Estimated by a model fitted to DFT

Task: estimate the estimated HSE06 hybrid DFT result for the Ga–W complex ($\mathrm{Ga_{Al}}$–$\mathrm{W_{Al}}$) in θ-alumina (remark: shallow levels aren't counted).
Answer: (3+/2+) CTL above the VBM 1.74 eV

Q: What does ML-estimated HSE06 hybrid DFT give for the S–Ta complex ($\mathrm{S_{O}}$–$\mathrm{Ta_{La}}$) in hexagonal lanthanum oxide (remark: shallow levels aren't counted)?
A: The (6+/4+) CTL above the VBM is 1.26 eV.

Q: What does ML-HSE06 hybrid DFT give for the Si–Co complex ($\mathrm{Si_{Hf}}$–$\mathrm{Co_{i}}$) in polar orthorhombic hafnium oxide in Pca2$_{1}$, No. 29 (remark: shallow levels aren't counted)?
A: The (−/2−) CTL above the VBM is 5.11 eV.

Q: What does surrogate HSE06 hybrid DFT give for the Fe–Na complex ($\mathrm{Fe_{Zr}}$–$\mathrm{Na_{Zr}}$) in ordered Hf$_{0.5}$Zr$_{0.5}$O$_{2}$ in Pc, No. 7 (an ordered alloy) (remark: shallow levels aren't counted)?
A: The (0/−) CTL above the VBM is 1 eV.